Surrogate-model predictions for possibly hypothetical materials (not first-principles results)

A neutral Fr vacancy in Fr2La(SeO4)2·2H2O (P-1) (Fr-rich) was studied in ML-r2SCAN, where its formation energy equals 5.36 eV. Within ML-r2SCAN, a neutral Cd vacancy in CdPtO2(OH)2 (P-4m2) (Cd-rich) is found to have a formation energy of 4.38 eV. A neutral aluminum vacancy (VAl) in orthorhombic Ba3Au3Al intermetallic (Imm2, orthorhombic) (Al-rich) was studied in ML-r2SCAN, where its formation energy equals 0.66 eV. A neutral vanadium vacancy (Vac_{V}) in triclinic copper(II) pyrovanadate (P-1, triclinic) (V-rich) was studied in ML-r2SCAN, where its formation energy equals 11.15 eV. Within ML-r2SCAN, a neutral silicon vacancy (VSi) in orthorhombic barium strontium silicide (BaSr2Si2) (Cmcm, orthorhombic) (Si-rich) is found to have a formation energy of 1.74 eV. Within ML-PBEsol, a neutral zinc vacancy (VZn) in orthorhombic zirconium zinc nitride (Zr7Zn3N2) (Cmmm, orthorhombic) (Zn-rich) is found to have a formation energy of 2.63 eV. A neutral oxygen vacancy (VO) in monoclinic yttrium gallium molybdenum oxide (YGaMoO6) (P2_1/c, monoclinic) (O-rich) was studied in ML-r2SCAN+rVV10, where its formation energy equals 4.25 eV. Within ML-r2SCAN+U, a neutral O vacancy in LaAlO3 (R3c) (O-rich) is found to have a formation energy of 6.91 eV. A neutral oxygen vacancy (VO) in monoclinic barium manganese oxide (BaMn2O4) (P2_1/c, monoclinic) (O-rich) was studied in ML-r2SCAN+U, where its formation energy equals 3.61 eV. Within ML-r2SCAN, a neutral silicon vacancy (VSi) in orthorhombic Mn5Ga4Si6Rh20 (Pnnm, orthorhombic) (Si-rich) is found to have a formation energy of 3.14 eV. Within ML-r2SCAN, a neutral Sb vacancy in Zr5AuSb3 (P63/mcm) (Sb-rich) is found to have a formation energy of 3.92 eV. A neutral oxygen vacancy (VO) in monoclinic Sc2(SeO3)(SeO4)(MoO3) (P2_1/c, monoclinic) (O-rich) was studied in ML-r2SCAN+rVV10, where its formation energy equals 2.80 eV. A neutral nitrogen vacancy (VN) in triclinic C17H17N3 (P-1, triclinic) (N-rich) was studied in ML-r2SCAN, where its formation energy equals 1.29 eV. Within ML-r2SCAN, a neutral silicon vacancy (VSi) in tetragonal Be2Si8C9 (P-4m2, tetragonal) (Si-rich) is found to have a formation energy of 5.66 eV. A neutral zirconium vacancy (VZr) in cubic strontium zirconium ruthenium oxide (Sr2ZrRuO6) (Fm-3m, cubic) (Zr-rich) was studied in ML-r2SCAN, where its formation energy equals 9.15 eV. A neutral selenium vacancy (VSe) in hexagonal K6CeInSe4S2 (P-62m, hexagonal) (Se-rich) was studied in ML-r2SCAN+rVV10, where its formation energy equals 3.33 eV. Within ML-r2SCAN, a neutral Sc vacancy in ScSi2O6 (P2/c) (Sc-rich) is found to have a formation energy of 15.16 eV. Within ML-r2SCAN, a neutral copper vacancy (VCu) in monoclinic Fe2Cu5 intermetallic (C2/m, monoclinic) (Cu-rich) is found to have a formation energy of 1.18 eV. Within ML-r2SCAN+U, a neutral sulfur vacancy (Vac_{S}) in monoclinic nickel vanadium sulfide (NiV2S6) (C2/c, monoclinic) (S-rich) is found to have a formation energy of 1.23 eV. Within ML-r2SCAN, a neutral copper vacancy (VCu) in rhombohedral copper ruthenium oxide (CuRuO2) (R-3m, rhombohedral) (Cu-rich) is found to have a formation energy of 0.73 eV. A neutral Se vacancy in CsRh4Se8 (R-3m) (Se-rich) was studied in ML-r2SCAN+rVV10, where its formation energy equals 1.80 eV. Within ML-r2SCAN, a neutral yttrium vacancy (VY) in tetragonal GePmYZn (P4mm, tetragonal) (Y-rich) is found to have a formation energy of 2.35 eV. Within ML-r2SCAN+rVV10, a neutral Sb vacancy in Ga3AlSb4 (P-43m) (Sb-rich) is found to have a formation energy of 3.50 eV. Within ML-r2SCAN+rVV10, a neutral Be vacancy in Na2BeSe2 (P-4m2) (Be-rich) is found to have a formation energy of 2.62 eV.